Calculated results with some random noise added

Within approximate HSE06, the Ba_Hf-Ta_Hf pair in monoclinic HfO2 is found to have a -1/-2 level, VBM-referenced of 4.81 eV.
A complex of B substituting for Si and an extra, interstitial O atom in 4H-SiC (space group P63mc) was studied in approximate HSE06 (remark: B_Si–O_i(+1) can rearrange into a lower defect; B_Si–O_i can rearrange into a lower defect), where its +1/0 level, VBM-referenced equals 0.54 eV.